These calculated values have been blurred a little, so none is exact

{"formula": "α-alumina", "case": "substitutional carbon on the aluminum site complexed with substitutional chlorine on the oxygen site", "xc": "approximate DFT-HSE06", "remark": "C_Al–Cl_O(-2) can rearrange into a lower defect; C_Al–Cl_O(-2) has rearranged away from the named sites; C_Al–Cl_O(-3) has rearranged away from the named sites; C_Al–Cl_O can rearrange into a lower defect", "transition level above valence band (-2/-3) [eV]": 6.38}
{"formula": "baddeleyite-type hafnium oxide", "case": "substitutional barium on the hafnium site complexed with substitutional titanium on the hafnium site", "xc": "approximate DFT-HSE06", "remark": "the host may rearrange around Ba_Hf–Ti_Hf(0); the host may rearrange around Ba_Hf(0)", "binding energy (positive if they attract) (between neutral defects) [eV]": 1.09}